Estimates for ideal, clean interfaces

ML-estimated r²SCAN+rVV10 run on P-3m1 Ag2F(01-11)/Fm-3m Pt(100) junction finished: interface separation energy = 2.3 J m⁻²
ML-estimated r²SCAN+rVV10 run on I4/mcm Nb5Si3(101) on R3m NiS(10-11) finished: interface separation energy = 3.8 J m⁻²
ML-estimated r²SCAN+rVV10 run on C2/m CuAl(10-1)/P63/mmc Ta3AlC2(0001) junction finished: interface separation energy = 3.8 J m⁻²
ML-estimated r²SCAN+rVV10 run on C2/m Ni3Sn4(001)/Pnma Ni2Si(001) junction finished: interface separation energy = 2.6 J m⁻²
ML-estimated r²SCAN+rVV10 run on Im-3m Ta(110) on C2/m BiSe2(10-1) (remark: this method failed a lab check: work of separation) finished: interface separation energy = 3.3 J m⁻²
ML-estimated r²SCAN+rVV10 run on Sn(100) on MgTiO3(0001) (ilmenite structure) (remark: this method failed a lab check: a work of adhesion's change between two substrates) finished: work of interfacial separation per unit area = 0.6 J m⁻²
ML-estimated r²SCAN+rVV10 run on C2/m CuAl(10-1) on Pnnm RuSb2(010) (remark: this method failed a lab check: work of separation) finished: interface separation energy = 1.6 J m⁻²
ML-estimated r²SCAN+rVV10 run on P4/mbm Hf3Si2(110)/Im-3m Fe(100) junction finished: interface separation energy = 4.7 J m⁻²